# Approximate values from a learned model for possibly hypothetical materials

According to ML-DFT-r2SCAN, Nb3 Ru2 Si6 (Cmmm) has a bandwidth of hyperbolic dispersion of 0.000 eV.

At the ML-r²SCAN shifted to the HSE06 gap + spin-orbit coupling level, H4 Pt1 Sr1 (Immm) shows an Abbe value of 9.9.

At the ML-DFT-r2SCAN level, Fe6 Ga5 Ir1 (Immm) shows an rms band velocity at the Fermi level of 3.34 ×10⁵ m/s.

According to ML-DFT-r2SCAN, H5 Tm2 (I41/amd) has a mean interband ε″ (800–2500 nm) of 4.0.

According to ML-r²SCAN+U and HSE06, Mg5ZrV6Ge4O30 (P-1) has a sum of IR intensities of 36145 km/mol.

According to ML-DFT-r2SCAN, In2 Y1 Zr1 (P4/mmm) has a K/G of 1.89.

At the ML-r²SCAN+U level, Cs2 Fe1 O6 P2 (C2/m) shows a ΔE to next VB (same spin) of 0.886 eV.

According to ML-DFT-HSE06, N on Se's site in Zn4Se3S (P-43m) (remark: further charges may be stable) has a (-/0) CTL below the CBM of 2.48 eV.